Rough figures, taken from calculations and perturbed at random

[approximate HSE06] c-Si, pair made of an oxygen interstitial and substitutional tellurium: pair binding energy (Te_Si^0 + O_i^0 -> (Te_Si-O_i)^0, energy released on pairing) = 0.12 eV